Estimates for ideal, clean interfaces

compound & method & remark & W$_{sep}$ [J/m2] \\
\hline
AlTi$_4$N$_3$(0001) grown on RbHoS$_2$(0001) & ML-r²SCAN+rVV10 & this method failed a lab check: work of separation & 0.4 \\
MoC(10$\bar{1}$0) grown on Ni$_3$Ge(110) & ML-r²SCAN+rVV10 & - & 4.8 \\
WSi$_2$(001) grown on W$_2$B(101) & ML-r²SCAN+rVV10 & - & 4.7 \\
CaCrO$_4$(100) grown on PbF$_2$(111) & ML-r²SCAN+rVV10 & - & 0.7 \\
SrSn(010) grown on SrAu$_2$O$_4$(110) & ML-r²SCAN+rVV10 & this method failed a lab check: work of separation & 3.7 \\
Au(110) grown on NdSe$_2$(100) & ML-r²SCAN+rVV10 & this method failed a lab check: work of separation & 1.1 \\
Fd-3m NdPt2(100) on P63/mmc Nb2AlC(0001) & ML-r²SCAN+rVV10 & - & 4.2 \\
WB$_2$(0001) grown on YAg(111) & ML-r²SCAN+rVV10 & - & 3.2 \\
P63/mcm Y5Ge3(10-10) on C2/m Sr2Ru3O10(100) & ML-r²SCAN+rVV10 & - & 4.8 \\
Fm-3m Al(100) on P6/mmm AlB2(10-11) & ML-r²SCAN+rVV10 & - & 2.1 \\
ZrRu(110) grown on Ca$_4$As$_2$O(001) & ML-r²SCAN+rVV10 & this method failed a lab check: work of separation & 1.6 \\
Ag(110) grown on HfRu(110) & ML-r²SCAN+rVV10 & - & 2.9 \\